{"formula": "Fm-3m Co2FeSi(110) on Fm-3m CdF2(110)", "xc": "ML-r2SCAN+rVV10 with HSE06 band edges", "remark": "this method failed a lab check", "electron barrier [eV]": 0.48}
{"formula": "lanthanum antimonide (100) on a SiC2N4(100) substrate", "xc": "ML-r2SCAN+rVV10 with HSE06 band edges", "remark": "this method failed a lab check", "electron barrier [eV]": 2.84}
{"formula": "dysprosium(10-11) on a nickel tungstate (120) substrate", "xc": "ML-r2SCAN+rVV10 with HSE06 band edges", "remark": "this method failed a lab check; 4f levels left out", "electron barrier [eV]": 0.50}
{"formula": "cobalt monosilicide (111) on a tetragonal lead titanate (100) substrate", "xc": "ML-r2SCAN+rVV10 with HSE06 band edges", "remark": "this method failed a lab check", "electron barrier [eV]": 0.60}
{"formula": "Zr3O(11-23) on an orthorhombic perovskite barium titanate (100) substrate, coincidence cell 2", "xc": "ML-r2SCAN+rVV10 with HSE06 band edges", "remark": "this method failed a lab check", "electron barrier [eV]": 0.23}
{"formula": "niobium diselenide (0001) on a MgSe2(100) substrate", "xc": "ML-r2SCAN+rVV10 with HSE06 band edges", "remark": "this method failed a lab check", "electron barrier [eV]": 2.08}
{"formula": "titanium nitride (100) on a barium triselenide (100) substrate", "xc": "ML-r2SCAN+rVV10 with HSE06 band edges", "remark": "this method failed a lab check", "electron barrier [eV]": 0.53}
{"formula": "rhodium(100) on a magnesium fluoride (110) substrate", "xc": "ML-r2SCAN+rVV10 with HSE06 band edges", "remark": "this method failed a lab check", "electron barrier [eV]": 3.16}
{"formula": "I41md TaAs(001) on P6322 BaAl2O4(0001)", "xc": "ML-r2SCAN+rVV10 with HSE06 band edges", "remark": "this method failed a lab check", "electron barrier [eV]": 1.02}
{"formula": "nickel monosilicide (001) on a RbLaO2(10-14) substrate", "xc": "ML-r2SCAN+rVV10 with HSE06 band edges", "remark": "this method failed a lab check", "electron barrier [eV]": 1.20}
{"formula": "CuAl(001) on a magnesium silicon arsenide (101) substrate", "xc": "ML-r2SCAN+rVV10 with HSE06 band edges", "remark": "this method failed a lab check", "electron barrier [eV]": 0.84}
{"formula": "Ta4AlC3(0001) on a silver aluminum sulfide (101) substrate", "xc": "ML-r2SCAN+rVV10 with HSE06 band edges", "remark": "this method failed a lab check", "electron barrier [eV]": 1.07}